* a-SiO₂–B₂O₃–Al₂O₃ (71.8 mol% SiO₂, 20.5 mol% B₂O₃, 7.7 mol% Al₂O₃): ML-r2SCAN with HSE06's shift (remark: a learned potential made the glass; this method failed a lab check) estimated optical band gap E_g from the Tauc plot 7.65 eV
* amorphous Sn48Zn40Ga12 oxide: ML-r2SCAN+rVV10 (remark: a learned potential made the glass) density (d) 6.18 g/cm3
* TiSi-terminated Mn5Si3-structured Ti₅Si₃ (101̄1) covered by Co (0001): ML-r2SCAN+rVV10 (remark: this method failed a lab check) ideal work of separation 3.80 J/m²
* SrBiBS₄ (space group P2₁/m), (1 0 0) surface: ML-r2SCAN+rVV10 IP 5.58 eV
* ML SnSe₂ in contact with TaC (100): ML-r2SCAN+rVV10 W_ad (unrelaxed) 1.24 J/m²
* a-In₂O₃–Ga₂O₃–ZrO₂ (51.7 mol% In₂O₃, 20.7 mol% Ga₂O₃, 27.6 mol% ZrO₂): ML-r²SCAN (remark: a learned potential made the glass) static dielectric constant 16.4
* a-Si₃₀Ge₂₈Te₂₃As₁₉: ML-HSE06 (remark: a learned potential made the glass) estimated energy gap excluding band tails 1.52 eV
* In0.4375Ga0.5625As0.125P0.875/AlAs on InP(001): ML-HSE06 + spin-orbit coupling (remark: this method failed a lab check) ΔE_c (AlAs relative to In₀.₄₃₇₅Ga₀.₅₆₂₅As₀.₁₂₅P₀.₈₇₅) 0.18 eV
* GaI (110) [F4̄3m] covered by cubic AgCl (110): ML-r2SCAN+rVV10 (remark: this method failed a lab check) ideal work of separation 0.55 J/m²
* amorphous Ni94La6 oxynitride with 37% N: ML-r2SCAN+rVV10 (remark: a learned potential made the glass) formation energy relative to the pure elements -0.72 eV atom⁻¹
* SrCaSc₂O₅ (space group P2₁/m): ML-r²SCAN electron band mass 0.90 mₑ
* Si0.96875Sn0.03125/Si0.75Ge0.25 on GaAs(110): ML-HSE06 + spin-orbit coupling (remark: this method failed a lab check) ΔE_c (Si₀.₇₅Ge₀.₂₅ relative to Si₀.₉₆₈₇₅Sn₀.₀₃₁₂₅) 0.11 eV
* MoAu₂ (space group Immm): ML-PBEsol + spin-orbit coupling bulk resistivity at room temperature 16.6 uOhm cm
* CoSi₆Ni₂RuRh₂ (space group Pmm2): ML-r²SCAN estimated band gap E_g 0.00 eV
* LaGa0.75Sc0.25O3/NaSbO3 on CaHfO3(001): an ML model of a dielectric-dependent hybrid + spin-orbit coupling (remark: this method failed a lab check) ΔE_c (NaSbO₃ relative to LaGa₀.₇₅Sc₀.₂₅O₃) -4.01 eV
* Sn–Hg₀.₁₈₇₅Zn₀.₅₆₂₅Cd₀.₂₅S₀.₄₃₇₅Se₀.₄₃₇₅Te₀.₁₂₅ heterointerface (substrate: GaAs(001)): ML-HSE06 + spin-orbit coupling (remark: this method failed a lab check) ΔE_c (Hg₀.₁₈₇₅Zn₀.₅₆₂₅Cd₀.₂₅S₀.₄₃₇₅Se₀.₄₃₇₅Te₀.₁₂₅ relative to Sn) -0.38 eV
* Mn₄GaAl₃ (space group Pmmm), (1 0 1) surface: ML-r²SCAN nitrogen adsorption energy calculated with the r²SCAN functional -0.89 eV
* ScTiVSn (space group Pmmm), (011) surface: ML-r²SCAN WF 3.68 eV
* KLiF₂ (space group P6₃/mmc): ML-r²SCAN E_f -3.01 eV atom⁻¹
* ScVO₄ (space group P1̄), (0 0 1) surface, from the bulk band edges: ML-r²SCAN IP 8.18 eV
* Ba₂Pt₄Sn₃Ge (space group P4̄m2): ML-r²SCAN estimated band gap E_g 0.00 eV
* amorphous In71Sn21Hf8 oxide: ML-r²SCAN (remark: a learned potential made the glass) static dielectric constant 16.4
* Ag(001) on MoSi2(001) (molybdenum disilicide structure): ML-r2SCAN+rVV10 (remark: this method failed a lab check) ideal work of separation 2.25 J/m²
* Y2Co2Se5 (space group C2/c), neutral Co vacancy, Co-rich: ML-r2SCAN+rVV10 formation energy E_f 0.83 eV